Formula	Space group	Functional	Result
Fr₃SeH₅	P4/mbm, No. 127	ML-r²SCAN shifted to the HSE06 gap	ordinary-ray index of refraction at a wavelength of 589 nm 1.86
Ca₂Ir₂W	Immm, No. 71	ML-r2SCAN	wavelength of the reflectance dip 498 nm
KMgZnGa2	I-4m2	ML-r2SCAN	stiffness matrix element C12 15 GPa
Ca₂MgIn₂	C2/m, No. 12	ML-r2SCAN	minimum Drude plasma frequency over polarization directions 2.96 eV